Machine-learning estimates, not calculations

Within ML-estimated DFT-HSE06, Zr on B's site next to interstitial F in h-BN (space group P63/mmc) (remark: shallow levels aren't counted) is found to have a transition level (+2/0) above Ev of 0.19 eV.
Within ML-estimated DFT-HSE06, the zirconium–tin complex (ZrAl–SnAl) in aluminium nitride (remark: shallow levels aren't counted) is found to have a double acceptor level (-1/-2) above Ev of 5.36 eV.
Within ML-DFT-HSE06, the vacancy–carbon complex (VSi–CO) in low quartz (silicon(IV) oxide) (remark: shallow levels aren't counted) is found to have an acceptor ionization energy (0/-1) of 4.58 eV.
The zirconium–silicon complex (ZrIn–SiO) in c-diindium trioxide was studied in surrogate DFT-HSE06 (remark: shallow levels aren't counted), where its transition level (+3/+1) above Ev equals 1.76 eV.
Within ML-DFT-HSE06, the fluorine–chlorine complex (FC–ClSi) in 4H-carborundum (remark: shallow levels aren't counted) is found to have a double donor level (+2/+1) above Ev of 1.33 eV.
Within surrogate DFT-HSE06, the oxygen–iron complex (O_i–Fe_i) in ferroelectric orthorhombic hafnium(IV) oxide (remark: shallow levels aren't counted) is found to have a donor level (+1/0) above Ev of 2.19 eV.
Within estimated DFT-HSE06, a vacancy of Al next to interstitial Ni in rhombohedral LaAlO3 (space group R-3c) (remark: shallow levels aren't counted) is found to have a donor level (+1/0) above Ev of 1.19 eV.
The cobalt–manganese complex (Co_i–Mn_Si) in zircon-type hafnium(IV) silicate was studied in estimated DFT-HSE06 (remark: shallow levels aren't counted), where its triple acceptor level (-2/-3) above Ev equals 6.61 eV.
The iron–chromium complex (Fe_i–Cr_i) in elemental silicon was studied in estimated DFT-HSE06 (remark: shallow levels aren't counted), where its double donor level (+2/+1) above Ev equals 0.43 eV.
The carbon–indium complex (C_i–In_Ga) in gallium monoarsenide was studied in surrogate DFT-HSE06 (remark: shallow levels aren't counted), where its donor level (+1/0) above Ev equals 0.25 eV.
Within estimated DFT-HSE06, the oxygen–copper complex (O_i–Cu_i) in β-gallium sesquioxide (space group C2/m) (remark: shallow levels aren't counted) is found to have an acceptor ionization energy (0/-1) of 2.83 eV.
Within ML-estimated DFT-HSE06, the cobalt–sulfur complex (Co_i–S_Ge) in zinc-blende SiGe (modeled as an ordered alloy) (remark: shallow levels aren't counted) is found to have a double donor level (+2/+1) above Ev of 0.05 eV.